| Compound | Space group | Functional | Poisson's ratio ν |
|---|---|---|---|
| Mn3VBi8 | R-3m | ML-r2SCAN+rVV10 | 0.317 |
| Zr3Mo2Ge3 | P6_3/mcm, #193 | ML-DFT-r2SCAN | 0.287 |
| Y2ScNdP4 | P2/m, #10 | ML-DFT-r2SCAN | 0.224 |
| Nb3MoB8 | P6/mmm, #191 | ML-DFT-r2SCAN | 0.220 |
| Co2NiSi2 | Pmma | ML-DFT-r2SCAN | 0.279 |
| SnSi4 | R-3m, #166 | ML-DFT-r2SCAN | 0.219 |
| Rb2NaCoBr6 | Immm, #71 | ML-r2SCAN+U | 0.300 |
| LaMoO4F (lanthanum fluoride molybdate) | C2/m, #12 | ML-DFT-r2SCAN | 0.393 |